Estimates, from a fitted model

Columns: ML-estimated formation energy [eV/atom]; ML-estimated thermal conductivity [W/(m K)]; ML-estimated bulk modulus B [GPa]; ML-estimated Young's modulus [GPa]
Rb3Bi2H9 | -0.11 1.45 11.7 18.6
AgLi2BrO | -1.48 1.20 42.7 50
Be2BiI4Cl3 | -0.89 0.63 15.0 18.8
BaCl3 | -2.21 0.94 29.1 32.8
Y2GeCl2 | -1.91 2.22 37.1 55
Pb0.97Sr0.03Nb | -0.02 7.9 109 142
Zr0.96S0.04O1.06 (space group Fm-3m) | -3.00 12.1 193 250
CuMnO3 | -1.42 4.83 128 162
W2Rh (space group I4/mcm) | -0.03 23.2 318 322
Co2FeTe (space group Fm-3m) | -0.06 14.7 112 103
TbH6 | -0.28 3.56 47.2 76
AlY5 | -0.22 3.91 47.8 68
S2SiNa4O10 | -2.21 1.48 48.0 59
K2Bi8O13 | -1.33 1.28 35.3 54
La3Fe5O12 | -2.56 4.32 140 155
NaK2GdBr6 | -2.07 0.74 17.3 20.3
Pd2P2S7 | -0.36 5.5 16.0 26.1
Ta2W2O9 | -2.59 4.92 224 263
Li15Sn4 | -0.42 5.7 26.6 45.4
Bi2Te2.48Se0.52 | -0.19 1.09 37.1 48.9
niobium trihydride (NbH3) | -0.08 30.3 130 131
TbAl13 | -0.16 45.3 79 110
iron(II) chromate (FeCrO4) | -1.72 5.3 70 109
O0.03S0.97Sr | -2.45 7.2 56 85
SnTe2 | -0.21 1.66 29.0 36.7
Cu(AsF6)F | -2.09 2.41 13.7 26.2
YTi | -0.04 14.8 60 74
La2.5B0.5S2 | -2.00 15.1 81 105
Ho2Al5Ga9Ni2 | -0.46 32.7 90 115
Zn11Si2 | -0.01 44.6 78 90
Si3Ni | -0.21 29.1 129 172
LiScF4 | -3.93 5.3 75 96